Estimated by a model fitted to DFT

surrogate r²SCAN+rVV10 gives a film of tetragonal Gd2BiO2(101) on tetragonal TiAl(001) a separation work of 2.79 J/m2.
surrogate r²SCAN+rVV10 predicts that a film of tetragonal TaMoN(001) on hexagonal Dy(10-10) has a separation work of 2.28 J/m2.
surrogate r²SCAN+rVV10 predicts that a film of cubic Cr3Si(100) on hexagonal Ti2GaN(0001) has a separation work of 4.98 J/m2.
surrogate r²SCAN+rVV10 gives a film of orthorhombic Ni2Si(100) on orthorhombic SrSn(111) a separation work of 2.14 J/m2.
surrogate r²SCAN+rVV10 predicts that P4/nmm InBi(102) on Pnma Ca2Ge(001) (remark: this method failed a lab check: work of separation) has a separation work of 1.07 J/m2.
surrogate r²SCAN+rVV10 gives a film of monoclinic LaTaO4(001) on cubic YNiSb(110) a separation work of 1.31 J/m2.
surrogate r²SCAN+rVV10 gives a film of orthorhombic VB(010) on cubic InTe(100) a separation work of 2.34 J/m2.
surrogate r²SCAN+rVV10 predicts that a film of orthorhombic YGe(111) on tetragonal SnO2(100) (remark: this method failed a lab check: work of separation) has a separation work of 2.06 J/m2.
surrogate r²SCAN+rVV10 predicts that a film of cubic YNi2(110) on tetragonal SrMoO4(112) (remark: this method failed a lab check: work of separation) has a separation work of 1.54 J/m2.
surrogate r²SCAN+rVV10 predicts that R-3m PdCoO2(01-12) on Cmcm ZrSi2(021) has a separation work of 2.39 J/m2.
surrogate r²SCAN+rVV10 predicts that P4/mmm FePt(101) on P-4m2 CdZnTe2(100) [zincblende (110)] (remark: this method failed a lab check: work of separation) has a separation work of 1.3 J/m2.
surrogate r²SCAN+rVV10 predicts that P6/mmm TaB2(10-11) on R-3m KLaO2(0001) (remark: this method failed a lab check: work of separation) has a separation work of 0.45 J/m2.
surrogate r²SCAN+rVV10 predicts that a film of hexagonal NbAu2(11-20) on rhombohedral TiNb3O6(10-11) (remark: this method failed a lab check: work of separation) has a separation work of 1.6 J/m2.
surrogate r²SCAN+rVV10 gives a film of cubic ScB12(100) on orthorhombic Sr2Sn(100) (remark: this method failed a lab check: work of separation) a separation work of 1.73 J/m2.
surrogate r²SCAN+rVV10 predicts that a film of cubic DyH2(111) on cubic ThGe(100) has a separation work of 1.59 J/m2.
surrogate r²SCAN+rVV10 gives a film of cubic PaAs(100) on tetragonal SrNb4O6(001) a separation work of 2.2 J/m2.
surrogate r²SCAN+rVV10 predicts that a film of cubic YH2(111) on orthorhombic Na2PtO2(010) (remark: this method failed a lab check: work of separation) has a separation work of 1.07 J/m2.
surrogate r²SCAN+rVV10 predicts that a film of hexagonal VB2(10-12) on orthorhombic InBr(010) (remark: this method failed a lab check: work of separation) has a separation work of 1.48 J/m2.
surrogate r²SCAN+rVV10 predicts that Pm-3m YbPd(110) on R3m InSe(0001) (remark: this method failed a lab check: work of separation) has a separation work of 1.12 J/m2.
surrogate r²SCAN+rVV10 gives a film of hexagonal V2AlC(0001) on hexagonal NbN(10-11) a separation work of 4.16 J/m2.
surrogate r²SCAN+rVV10 predicts that a film of cubic ScPd3(111) on cubic LaMg(110) has a separation work of 2.78 J/m2.
surrogate r²SCAN+rVV10 predicts that Pnma CaTiO3(010) on I-42m Cu2ZnGeS4(001) has a separation work of 0.98 J/m2.
surrogate r²SCAN+rVV10 predicts that TiAl(101) on Mo2N(001) (anti-anatase structure) (remark: this method has passed no lab check, and failed one on pairs that react) has an ideal work of separation (W_sep) of 3.63 J/m2.
surrogate r²SCAN+rVV10 gives a film of trigonal BaMg2P2(0001) on tetragonal WO3(001) a separation work of 0.76 J/m2.
surrogate r²SCAN+rVV10 gives a film of rhombohedral PtCoO2(0001) on orthorhombic YGe3(001) a separation work of 4.52 J/m2.
surrogate r²SCAN+rVV10 gives a film of orthorhombic V2C(110) on tetragonal FeNi(001) a separation work of 4.44 J/m2.
surrogate r²SCAN+rVV10 gives a film of orthorhombic BiNbO4(010) on cubic ZnFe2O4(111) a separation work of 1.24 J/m2.
surrogate r²SCAN+rVV10 predicts that a film of hexagonal YB2(10-10) on hexagonal Hf2S(10-10) has a separation work of 4.05 J/m2.
surrogate r²SCAN+rVV10 predicts that a film of rhombohedral KLuS2(10-14) on cubic RbH(110) has a separation work of 0.47 J/m2.
surrogate r²SCAN+rVV10 predicts that Re(0001) on Ga2O3(100) (β-gallia structure) (remark: this method failed a lab check: a work of adhesion's change between two substrates) has an ideal work of separation (W_sep) of 1.1 J/m2.
surrogate r²SCAN+rVV10 gives a film of hexagonal C(0001) on tetragonal WB(001) a separation work of 0.45 J/m2.
surrogate r²SCAN+rVV10 gives a film of Bi(0001) on MgF2(100) (remark: this method failed a lab check: a work of adhesion's change between two substrates) an ideal work of separation (W_sep) of 0.2 J/m2.